Estimated by a model fitted to DFT

We ran surrogate HSE06 on the K-on-Ga substitution immediately neighbouring an empty As lattice site in zinc-blende GaAs (space group F-43m) and found that its defect-pair binding energy for K_Ga(0) + v_As(+1) → K_Ga–v_As(+1) is 2.38 eV. We ran ML-estimated HSE06 on sulfur in place of one oxygen atom paired with interstitial carbon in monoclinic HfO2 (remark: shallow levels aren't counted) and found that its -2/-3 transition level relative to the CBM (downward) is 0.38 eV. We ran ML-estimated HSE06 on gallium in place of one silicon atom next to a nitrogen interstitial in 4H-SiC (space group P63mc) (remark: shallow levels aren't counted) and found that its -1/-2 thermodynamic level below the CBM is 0.47 eV. When a nearest-neighbor pair of a Fe_Al substitution and a Fe_Al substitution in α-Al2O3 is calculated with ML-HSE06 (remark: shallow levels aren't counted), the thermodynamic charge transition level (+1/0) from the valence band is 1.07 eV. When the first-neighbour pair formed by H at an interstitial site and Te at a site normally held by O in MgO (space group Fm-3m) is calculated with surrogate HSE06, the binding energy associated with Te_O(+4) + H_i(+1) → Te_O–H_i(+5) is -0.93 eV. When C substituting for P paired with an Y atom occupying an In site in zinc-blende InP is calculated with surrogate HSE06, the equilibrium binding energy at mid-gap is 0.08 eV. We ran ML-HSE06 on a complex of La substituting for B and an extra, interstitial Cl atom in cubic BN and found that its complex binding energy, La_B(0) + Cl_i(0) → La_B–Cl_i(0) is 1.01 eV. We ran estimated HSE06 on one Al atom in place of a host Cd atom as a nearest neighbour of Al substituting for Cd in zinc-blende CdTe (space group F-43m) and found that its binding energy (Fermi level at mid-gap) is -0.26 eV. We ran estimated HSE06 on an interstitial Li atom in the first coordination shell of a single Ga vacancy in wurtzite GaN and found that its fixed-charge binding energy (q = 0) is 1.84 eV. We ran ML-estimated HSE06 on As replacing a N atom next to a vacant N site in wurtzite AlN (space group P63mc) (remark: shallow levels aren't counted) and found that its transition level for 0/-1 relative to the VBM is 4.46 eV. When Sc at a site normally held by Ga directly beside substitutional B on the Ga site in monoclinic Ga2O3 is calculated with ML-HSE06, the binding energy (positive if they attract) (Fermi level at the host's own trapped hole's level) is 0.25 eV. We ran surrogate HSE06 on the O interstitial with a single Sc atom replacing Si as its nearest neighbour in beta-Si3N4 (space group P63/m) (remark: shallow levels aren't counted) and found that its +1/0 charge-state transition energy above the VBM is 0.24 eV. When a nearest-neighbor pair of interstitial nitrogen and phosphorus on the silicon site in α-quartz SiO2 is calculated with ML-estimated HSE06, the binding energy (positive if they attract) (P_Si(+1) + N_i(+1) → P_Si–N_i(+2)) is -1.38 eV. When interstitial chromium beside chlorine substituting for oxygen in anatase TiO2 is calculated with ML-predicted HSE06 (remark: shallow levels aren't counted), the +4/+3 level relative to the VBM is 1.95 eV. When a complex of nickel replacing a germanium atom and a scandium atom occupying a germanium site in rutile GeO2 is calculated with estimated HSE06, the binding energy at E_F = the valence band's top is 0.74 eV. We ran surrogate HSE06 on the first-neighbour pair formed by C occupying one Zr site and the Be interstitial in monoclinic ZrO2 (remark: shallow levels aren't counted) and found that its transition level for 0/-2 relative to the VBM is 4.17 eV.